Machine-learning estimates for known or invented materials

a-GaSiOx (Ga:Si = 76:24) was studied in ML-r²SCAN+rVV10 (remark: a learned potential made the glass), where its modulus of elasticity equals 94 GPa. the monoclinic Y9CuTe5AuS2 (10-1) surface (space group P2/m) was studied in an ML model of the study of adsorption in HSE06 (starting from r²SCAN's structures), where its E_ads(H) from HSE06 equals -0.6 eV.